crystal; symmetry; method; conduction-band effective mass [m_e]
CoSn(BO3)2; R-3; ML-r2SCAN+U; 0.7
C6H6N2O2S; P21/c; ML-r2SCAN+rVV10; 6
Ba3Sr6V3Ga2N13; P21/c; ML-r2SCAN; 1.8
Sr2SmMgN3; C2/m; ML-r2SCAN+rVV10; 0.4
B15H14FeO4; Cc; ML-r2SCAN+rVV10; 16
BaEu7H12I4; Pmc21; ML-r2SCAN; 1.0
K2MgCl3F; Immm; ML-r2SCAN; 0.4
Cs2CuGaI6; Imm2; ML-r2SCAN+rVV10; 0.4
Ag2Ni2Mo3O12; P1; ML-r2SCAN; 8
Fe3TaO7; Cmcm; ML-r2SCAN; 7
gallium sesquisulfide; Imma; ML-r2SCAN; 0.3
MgCu2Sn3Se2S6; P2_12_12; ML-r2SCAN; 0.17
Ca8Mg7MnTl7Cl46; P321; ML-r2SCAN+U+rVV10; 6
Si22H32Li2O16; P-1; ML-r2SCAN+rVV10; 3
manganese(IV) sulfate; P2_1/m; ML-r2SCAN+U; 5
RbNaNpBr6; I-42m; ML-r2SCAN+rVV10; 23